## Zn$_{21}$AcCs$_{14}$AsS$_{29}$ (P$\bar{1}$, #2), 300 K
ML-r2SCAN meta-GGA results
lattice thermal conductivity along [001]: 0.6 W/m-K

## SrBaSeS (R3m), at 300 K
ML-r²SCAN+rVV10 results
lattice thermal conductivity along [001]: 5 W/m-K

## SrMn2As2 (I4/mmm), at 300 K
ML-r2SCAN meta-GGA results
lattice thermal conductivity along [001]: 2.0 W/m-K

## Y$_{2}$Se$_{2}$O (Cmcm, #63), 300 K
ML-r2SCAN meta-GGA results
lattice thermal conductivity along [001]: 2.7 W/m-K

## Al$_{6}$Ba$_{4}$O$_{13}$ (I4cm, #108), 300 K
ML-r2SCAN meta-GGA results
lattice thermal conductivity along [001]: 1.8 W/m-K

## HgIn$_{4}$La$_{2}$BaS$_{8}$ (C2/c, #15), 300 K
ML-r2SCAN meta-GGA results
lattice thermal conductivity along [001]: 0.6 W/m-K

## Zr$_{4}$Mg$_{2}$SrBa$_{3}$O$_{14}$ (P2$_{1}$, #4), 300 K
ML-r2SCAN meta-GGA results
lattice thermal conductivity along [001]: 2.0 W/m-K

## Co$_{2}$CuRb$_{2}$Se$_{4}$O$_{12}$ (P$\bar{1}$, #2), 300 K
ML-r2SCAN meta-GGA results
lattice thermal conductivity along [001]: 1.3 W/m-K